NbNi₄ZnO₈ (space group R3m) by ML-DFT-HSE06 → formation energy -1.6 eV/atom
Be₁₅Mg₁₆BaTe₃₂ (space group P4̄2m) by ML-HSEsol → formation energy -0.7 eV/atom
Bi₁₂Cu₃MnTe₉N₂Cl₅ (space group Cmce) by ML-r2SCAN+rVV10 → formation energy -0.4 eV/atom
Cu₂RhMg₆ (space group P3̄m1) by ML-DFT-r2SCAN → formation energy -0.1 eV/atom
Sc₃FeCu₁₂Se₁₆ (space group I4̄3m) by ML-DFT-r2SCAN → formation energy -0.6 eV/atom
Li₂SrBaK₂F₈ (space group Amm2) by ML-DFT-r2SCAN → formation energy -3.5 eV/atom
Na6NpFeSb2N3 (space group P-1) by ML-DFT-r2SCAN → formation energy -0.6 eV/atom
W₃Mo₂Tc₂O₂₂ (space group Imma) by ML-r2SCAN+U+rVV10 → formation energy -1.8 eV/atom